Surrogate-model predictions:

crystal	space group	method	width of the photon-energy range with hyperbolic dispersion [eV]
Ga2InTi3	P4/mmm	ML-r²SCAN	0.000
Pd4Cu2YPr	Amm2	ML-r²SCAN	0.000
Ni3MgCe3	R-3m	ML-r²SCAN	0.000
Co2Se3	C2/m	ML-r²SCAN	0.000
Ag5AuCd4	P-1	ML-r²SCAN	0.000
V4OPd5	P4/mmm	ML-r²SCAN	0.000
MnNi6Al5	Cm	ML-r²SCAN	0.000
AlGa4Au	I4/mcm	ML-r²SCAN	0.000